| crystal | method | remark | electron barrier [eV] |
|---|---|---|---|
| tetragonal Mn2Au (110)/trigonal CaMg2As2 (10-11) stack | ML-r2SCAN+rVV10 with HSE06 band edges | this method failed a lab check | 0.81 |
| cubic FeCo (110)/half-Heusler LiAlSi (110) stack | ML-r2SCAN+rVV10 with HSE06 band edges | this method failed a lab check | 0.06 |
| B1 ErAs (100)/trigonal CaMg2Sb2 (0001) stack | ML-r2SCAN+rVV10 with HSE06 band edges | this method failed a lab check; 4f levels left out | 1.10 |
| P213 CoSi(100) on Fd-3m Zr(100) | ML-r2SCAN+rVV10 with HSE06 band edges | this method failed a lab check | 0.84 |
| hexagonal Cd (0001)/cubic SiC2N4 (111) stack | ML-r2SCAN+rVV10 with HSE06 band edges | this method failed a lab check | 3.01 |
| P63/mmc Tm(0001) on Pnnm InS(101) | ML-r2SCAN+rVV10 with HSE06 band edges | this method failed a lab check; 4f levels left out | 0.50 |
| Fm-3m Pd(100) on Fd-3m La2Zr2O7(110) | ML-r2SCAN+rVV10 with HSE06 band edges | this method failed a lab check | 2.66 |
| L12-ordered CuAu3 (110)/tetragonal Ca4As2O (001) stack | ML-r2SCAN+rVV10 with HSE06 band edges | this method failed a lab check | 0.84 |
| cubic LaRh2 (110)/4H SiC (10-10) stack | ML-r2SCAN+rVV10 with HSE06 band edges | this method failed a lab check | 1.81 |
| monoclinic MoO2 (10-1)/cubic ZnSe (110) stack | ML-r2SCAN+rVV10 with HSE06 band edges | this method failed a lab check | 1.42 |
| fcc Ni (111)/tetragonal Cu2HgSiTe4 (001) stack | ML-r2SCAN+rVV10 with HSE06 band edges | this method failed a lab check | 0.27 |
| face-centered cubic Pb (100)/tetragonal TeO2 (110) stack | ML-r2SCAN+rVV10 with HSE06 band edges | this method failed a lab check | 1.80 |
| TaN (10-11) [P-6m2]/hexagonal InGaO3 (0001) stack | ML-r2SCAN+rVV10 with HSE06 band edges | this method failed a lab check | -0.37 |
| face-centered cubic Al (100)/cubic RuS2 (100) stack | ML-r2SCAN+rVV10 with HSE06 band edges | this method failed a lab check | 0.13 |
| hexagonal Ru (10-10)/trigonal AgScSe2 (10-10) stack | ML-r2SCAN+rVV10 with HSE06 band edges | this method failed a lab check | 0.72 |
| I4/mcm Hf2Si(101) on P63/mmc SrAgP(0001) | ML-r2SCAN+rVV10 with HSE06 band edges | this method failed a lab check | 0.72 |
| P63/mmc TaS2(0001) on I41/amd ScVO4(101) | ML-r2SCAN+rVV10 with HSE06 band edges | this method failed a lab check | 3.07 |
| bcc Cr (100)/tetragonal SnO2 (101) stack | ML-r2SCAN+rVV10 with HSE06 band edges | this method failed a lab check | -0.23 |
| orthorhombic CrB (111)/orthorhombic InGaN2 (010) [wurtzite (10-10)] stack | ML-r2SCAN+rVV10 with HSE06 band edges | this method failed a lab check | -0.19 |
| hexagonal MoN (11-20)/zinc-blende BN (110) stack | ML-r2SCAN+rVV10 with HSE06 band edges | this method failed a lab check | 3.23 |
| tetragonal MnAl (001)/orthorhombic SiSe2 (010) stack | ML-r2SCAN+rVV10 with HSE06 band edges | this method failed a lab check | 1.15 |
| Fm-3m VN(100) on Pnnm FeP2(010), fit 3 | ML-r2SCAN+rVV10 with HSE06 band edges | this method failed a lab check | 0.24 |
| CaF2-type NiSi2 (111)/zinc-blende BN (111)A stack, coincidence cell 3 | ML-r2SCAN+rVV10 with HSE06 band edges | this method failed a lab check | 3.10 |
| P63/mcm Nb5N6(10-12) on P63mc ZrC(10-10) | ML-r2SCAN+rVV10 with HSE06 band edges | this method failed a lab check | 0.49 |